Approximate values from a learned model for known or invented materials (not first-principles results).

We ran ML-DD-RSH-CAM on a Se-site vacancy in InSbSe3 (C2/m) (remark: further charges may be stable) and found that its transition level ε(+/0) measured from the VBM is 0.8 eV.